Surrogate-model predictions for real and hypothetical materials (not first-principles results).

ML-r2SCAN predicts that ZrRh4Ir (space group F-43m) has an imaginary part of the interband dielectric function at 1.5 eV of 43.0. ML-r2SCAN predicts that Mn5Ag3 (space group Cmmm, no. 65) has an imaginary part of the interband dielectric function at 1.5 eV of 21.0. ML-r2SCAN gives YV2Ru2 (space group I4/mmm, no. 139) an imaginary part of the interband dielectric function at 1.5 eV of 25.7. ML-r2SCAN gives Ca3Fe4Si2 (space group C2/m, no. 12) an imaginary part of the interband dielectric function at 1.5 eV of 19.6.